According to ML-r²SCAN, NiP<sub>2</sub>Ti<sub>6</sub> [P-62m] has a ν of 0.252.

According to ML-r²SCAN+rVV10 shifted to the HSE06 gap, BaCu2P2Se6 [P-1] has a Δn at 589 nm of 0.57.

According to ML-r²SCAN+U+rVV10, BaMo<sub>2</sub>NiO<sub>8</sub> [P-1] has an estimated E<sub>g</sub> (direct) of 3.42 eV.

According to ML-r²SCAN, In<sub>4</sub>ZnZr<sub>5</sub> [P4/mmm] has an optical dielectric constant (imaginary part, 633 nm) of 15.3.

At the ML-r²SCAN level, Y2CoRhGe2 [P21/m] shows a saturation magnetisation μ_0M_s of 0.007 T.

At the ML-r²SCAN level, In<sub>2</sub>Pd<sub>4</sub>Y<sub>3</sub> [C2/m] shows an electrical resistivity times electron mean free path (ρ·λ) for transport along the best axis of 12.3 ×10⁻¹⁶ Ω m².

According to ML-r²SCAN shifted to the HSE06 gap+SOC, HfZrTa2Bi2O12 [P21/c] has an index of refraction along c at a wavelength of 589 nm of 2.34.

At the ML-r²SCAN level, Ge<sub>3</sub>LaSc [Cmcm] shows a R at λ = 550 nm of 49.9 %.

At the ML-r²SCAN+U level, B<sub>2</sub>MnNiO<sub>5</sub> [P-1] shows a saturation magnetisation μ_0M_s of 0.000 T.

According to ML-r²SCAN shifted to the HSE06 gap, BaBe(CO3)2 [R-3] has an Abbe no. of 69.

According to ML-r²SCAN, Cu2FeSiS4 [I-42m] (at 300 K) has an off-diagonal contribution to lattice thermal conductivity in percent of 1.7.

According to ML-r²SCAN, AuGaV<sub>6</sub> [Pm-3] has a DOS spin polarization at E<sub>F</sub> of 8 %.

At the ML-r²SCAN shifted to the HSE06 gap level, Al<sub>22</sub>O<sub>40</sub>Zn<sub>7</sub> [C2] shows an Abbe no. of 71.

At the ML-r²SCAN level, MoN<sub>4</sub>Sr<sub>3</sub> [Cc] shows a longitudinal piezoelectric d constant maximised over direction of 30.6 pC/N.

According to ML-r²SCAN+rVV10 with HSE06 band edges, Bi on Pb's site in PbO [Pbcm] (in the growth that favours it most) (remark: further charges may be stable) has a formation energy at the VBM for charge state -1 of 4.11 eV.

According to ML-r²SCAN+rVV10 with HSE06 band edges, cubic SrS (100) deposited on orthorhombic GeSe (100) has a barrier height for electrons going from GeSe to SrS of 0.97 eV.

According to ML-r²SCAN+U, F<sub>6</sub>MgMn<sub>2</sub> [P4<sub>2</sub>/mnm] has an estimated band gap volume deformation potential of 0.46 eV.

According to ML-r²SCAN, La2Pd4PtP3 [Cmm2] has an absorptive part of the interband relative permittivity at 0.75 eV of 33.0.

According to ML-r²SCAN+U and HSE06, Cr<sub>4</sub>Cu<sub>8</sub>Ge<sub>3</sub>O<sub>16</sub> [P2/m] has a ΣI_IR of 15188 km/mol.

At the ML-r²SCAN+SOC level, LaBiOS2 [P4/nmm] shows a conduction-band spin splitting of 0.0 meV.

At the ML-r²SCAN level, CoSn3Te3Rh6 [P-6m2] shows an absorptive part of the interband relative permittivity at 1 eV of 34.8.

According to ML-r²SCAN shifted to the HSE06 gap, CeLa<sub>3</sub>O<sub>8</sub>Rb<sub>3</sub> [P-1] has a real part of the complex refractive index at 589 nm of 1.85.

At the ML-r²SCAN level, La3Mg4Al4BO16 [P1] shows a highest figure of merit for piezoelectric energy harvesting of 6.61 GPa.

According to ML-r²SCAN, As<sub>4</sub>CrLa<sub>2</sub>Rh<sub>3</sub> [P-4m2] has a theoretical density of 8.26 g/cc.